Surrogate-model predictions

When Pnma IrGe(001) on P6/mmm TiB2(10-11) is calculated with ML-estimated r²SCAN+rVV10, the work of interfacial separation is 3.2 J m⁻².
We ran ML-estimated r²SCAN+rVV10 on P63/m Nb3S4(10-10) on P-3m1 La2O3(0001) (remark: this method failed a lab check: work of separation) and found that its work of interfacial separation is 1.3 J m⁻².